Within ML-r2SCAN, AgMnAsSe4 [Imma] is found to have a phonon free energy at 200 K of -9.0 meV atom⁻¹. Hf2Zn6P10Pb3O36 [P312, No. 149] was studied in ML-r2SCAN, where its highest polar LO phonon frequency equals 1216 1/cm. Within ML-r2SCAN, CaIrZnGa [Cmc21, No. 36] is found to have a Debye characteristic temperature of 235 K. Mg3NiSb [P4/nmm] was studied in ML-r2SCAN+rVV10, where its ε2^inter(1.5 eV) equals 16.1. Ni2SiO4 spinel (for T = 300 K) was studied in ML-r2SCAN, where its coherence contribution to lattice thermal conductivity in percent equals 1.5. Within ML-r2SCAN, Ba4Ca3Sn4Te9Au5 [P4/nmm, No. 129] is found to have a Young's modulus (Y) of 49.3 GPa. ZnNi3P8S24 [P21, No. 4] was studied in ML-r2SCAN and r2SCAN+rVV10, where its highest polar LO phonon frequency equals 668 1/cm. Within ML-r2SCAN+rVV10, Ibam SiS2(100) on F-43m AlP(110) is found to have a dipole-induced potential shift at the interface of -0.32 eV. a C15 ScNi2(100) contact to tetragonal MgF2(100) was studied in ML-r2SCAN+rVV10 with HSE06 band edges (remark: this method failed a lab check), where its Schottky barrier to the valence band equals 7.56 eV. Li2Sn(OH)6 [P-31m] was studied in ML-r2SCAN, where its c-axis electron effective mass equals 0.51 m₀. ZnInGaSe4 [I-4, No. 82] (for T = 300 K) was studied in ML-r2SCAN, where its median phonon mean free path for heat conduction equals 90 nm. YZn2 [Imma] was studied in ML-r2SCAN, where its Poisson ratio equals 0.245.